A fitted model's guesses for known or invented materials

compound & space group & system & theory & phonon frequency below which 50% of the heat is carried [1/cm] \\
\hline
MnTe6Se13 & R-3 & at 300 K & ML-r2SCAN+U & 26.5 \\
GaIn$_{2}$TlCa$_{4}$Se$_{10}$ & Cmc2$_{1}$ & T/K = 300 & ML-r2SCAN+rVV10 & 33.4 \\
PS & P$\bar{1}$ & T/K = 300 & ML-r2SCAN+rVV10 & 46.7 \\
AlBaH$_{5}$ & Pbcm & T/K = 300 & ML-r²SCAN & 49.4 \\